Machine-learning estimates, not calculations

formula & theory & work of separation [J/m²] \\
\hline
P42/mnm IrO2(100) on Fd-3m LaRu2(110) & estimated r2SCAN+rVV10 & 4.44 \\